Surrogate-model predictions for materials that may not exist (not calculations).

Compound & Theory & Remark & Young's modulus of elasticity [GPa] \\
\hline
Fe32Co32Cr8B28 amorphous alloy & ML-DFT-r2SCAN & a learned potential made the glass; the modulus is about 15% above a fully relaxed glass's & 195 \\